Machine-learning estimates, not calculations

Q: What does ML-HSE06 give for a single Sn atom replacing C paired with Ni at an interstitial site at nearest-neighbour distance in diamond (remark: shallow levels aren't counted)?
A: The E(0/-1) − E_VBM is 4.18 eV.

Q: What does estimated HSE06 give for the Mn_Al-Sr_Al pair in wurtzite AlN (remark: shallow levels aren't counted)?
A: The transition level above valence band (-1/-2) is 3.17 eV.

Q: What does ML-predicted HSE06 give for the Na_Ga-V_Ga complex in zinc-blende GaP (remark: shallow levels aren't counted)?
A: The -4/-5 level relative to the VBM is 2.19 eV.

Q: What does estimated HSE06 give for the In_Ge-V_O complex in quartz-type GeO2 (remark: shallow levels aren't counted)?
A: The transition level above valence band (+1/-1) is 3.33 eV.

Q: What does ML-estimated HSE06 give for a single Li atom replacing Ga adjacent to the Si_N substitutional defect in hexagonal GaN (remark: shallow levels aren't counted)?
A: The +2/+1 charge-state transition energy above the VBM is 1.31 eV.

Task: estimate the ML-estimated HSE06 result for a nearest-neighbor pair of an In atom occupying a Si site and In at a Si site in 4H-SiC (remark: shallow levels aren't counted).
Answer: -1/-2 ionization level above the VBM 0.99 eV

Q: What does ML-predicted HSE06 give for Re on the Hf sublattice with one Se atom in place of a host O atom as its nearest neighbour in monoclinic HfO2 (remark: shallow levels aren't counted)?
A: The energy of the +5/+3 transition above the valence band top is 1.03 eV.

Task: estimate the ML-estimated HSE06 result for Cu at a Si site paired with a N_i interstitial in orthorhombic Si2N2O (remark: shallow levels aren't counted).
Answer: -1/-2 level relative to the VBM 3.33 eV

Task: estimate the ML-estimated HSE06 result for a single Mn interstitial in the first coordination shell of a single Fe atom replacing Ga in β-Ga2O3 (remark: shallow levels aren't counted).
Answer: transition level above valence band (+2/+1) 2.54 eV

Q: What does ML-HSE06 give for a complex of B substituting for Be and Si on the Be site in wurtzite BeO (remark: shallow levels aren't counted)?
A: The thermodynamic charge transition level (-4/-5) from the valence band is 9.41 eV.

Task: estimate the ML-predicted HSE06 result for the nearest-neighbour pair of one Mg atom in place of a host In atom and Fe substituting for In in InGaZnO4 (P2/m) (an ordered alloy) (remark: shallow levels aren't counted).
Answer: 0/-1 ionization level above the VBM 0.82 eV

Task: estimate the ML-HSE06 result for a Fe_Si substitution paired with substitutional magnesium on the silicon sublattice in zircon-type HfSiO4 (remark: shallow levels aren't counted).
Answer: ε(-1/-2) − E_V 1.96 eV

Q: What does estimated HSE06 give for a complex of substitutional carbon on the oxygen sublattice and a Ge_Al substitution in theta-Al2O3 (remark: shallow levels aren't counted)?
A: The transition level above valence band (+1/0) is 2.63 eV.

Task: estimate the ML-HSE06 result for an arsenic atom occupying a boron site next to interstitial fluorine in cubic BAs (F-43m) (remark: shallow levels aren't counted).
Answer: position of the 0/-1 level above the VBM 1.63 eV

Q: What does estimated HSE06 give for a complex of the Be_Si substitutional defect and S substituting for O at nearest-neighbour separation in quartz (SiO2) (P3221) (remark: shallow levels aren't counted)?
A: The +2/+1 charge-state transition energy above the VBM is 1.48 eV.

Task: estimate the ML-predicted HSE06 result for the Li interstitial and a vacancy left by a missing N atom on neighbouring sites in β-Si3N4 (P63/m) (remark: shallow levels aren't counted).
Answer: transition level for +2/0 relative to the VBM 1.82 eV